# A fitted model's guesses for known or invented materials (not simulated directly)

Calculations on a-Si–La–Y–O–N (27.3 at.% Si, 6.6 at.% La, 5.1 at.% Y, 38.4 at.% O and 22.6 at.% N) with an ML model of a learned potential yield a density ρ of 3.81 g/cc.
Calculations on a-Y–Al–Si–Sc–O (18.2 at.% Y, 10.1 at.% Al, 6.6 at.% Si, 3.9 at.% Sc and 61.3 at.% O) with an ML model of a learned potential yield a density ρ of 4.10 g/cc.
With an ML model of a learned potential, we obtain for a-Si–Sr–Ta–O (20.8 at.% Si, 8.8 at.% Sr, 5.7 at.% Ta and 64.7 at.% O) a density ρ of 3.78 g/cc.
Calculations on a-AsSbS (atomic ratio As:Sb:S = 29:8:63) with an ML model of a learned potential yield a density ρ of 3.12 g/cc.
Calculations on a-SiAsSbSe (atomic ratio Si:As:Sb:Se = 6:11:25:58) with an ML model of a learned potential yield a density ρ of 4.62 g/cc.
With an ML model of a learned potential, we obtain for amorphous Al79Si21 oxide a density ρ of 2.78 g/cc.
With an ML model of a learned potential, we obtain for amorphous Y55As45 oxynitride with 12% N a density ρ of 4.74 g/cc.
Calculations on a-Al–Mg–Ta–Si–O (16 at.% Al, 14.8 at.% Mg, 5.6 at.% Ta, 3.6 at.% Si and 60 at.% O) with an ML model of a learned potential yield a density ρ of 3.91 g/cc.
Calculations on a-Si–Mg–O (29.1 at.% Si, 6.4 at.% Mg and 64.5 at.% O) with an ML model of a learned potential yield a density ρ of 2.28 g/cc.
Calculations on amorphous Si93Mg7 oxide with an ML model of a learned potential yield a density ρ of 2.21 g/cc.
With an ML model of a learned potential, we obtain for a-AsSbTeSe (atomic ratio As:Sb:Te:Se = 38:9:44:9) a density ρ of 5.34 g/cc.
With an ML model of a learned potential, we obtain for a-GaSe (atomic ratio Ga:Se = 19:81) a density ρ of 4.33 g/cc.
With an ML model of a learned potential, we obtain for a-La–Si–O (20.2 at.% La, 16.5 at.% Si and 63.3 at.% O) a density ρ of 4.79 g/cc.
With an ML model of a learned potential, we obtain for amorphous Si85Mg9Y6 oxide a density ρ of 2.39 g/cc.
Calculations on amorphous Sb16Ge8Te76 with an ML model of a learned potential yield a density ρ of 5.85 g/cc.
Calculations on amorphous Ti72Si28 oxide with an ML model of a learned potential yield a density ρ of 3.55 g/cc.
Calculations on a-GeSiAsTeSe (atomic ratio Ge:Si:As:Te:Se = 8:22:19:43:8) with an ML model of a learned potential yield a density ρ of 4.44 g/cc.
Calculations on a-Si–Al–Ta–O–N (20.9 at.% Si, 14.3 at.% Al, 3.5 at.% Ta, 39.8 at.% O and 21.4 at.% N) with an ML model of a learned potential yield a density ρ of 3.37 g/cc.
Calculations on a-GaGeAsTe (atomic ratio Ga:Ge:As:Te = 9:28:7:56) with an ML model of a learned potential yield a density ρ of 5.26 g/cc.
Calculations on amorphous As91La9 oxide with an ML model of a learned potential yield a density ρ of 3.81 g/cc.
Calculations on a-GeSiAsSe (atomic ratio Ge:Si:As:Se = 17:17:8:58) with an ML model of a learned potential yield a density ρ of 3.76 g/cc.
With an ML model of a learned potential, we obtain for a-Ga–Sr–O (28.7 at.% Ga, 14.1 at.% Sr and 57.2 at.% O) a density ρ of 4.24 g/cc.
Calculations on a-GeSbTe (atomic ratio Ge:Sb:Te = 14:23:63) with an ML model of a learned potential yield a density ρ of 5.81 g/cc.
With an ML model of a learned potential, we obtain for a-SiSbTeSe (atomic ratio Si:Sb:Te:Se = 14:5:48:33) a density ρ of 4.64 g/cc.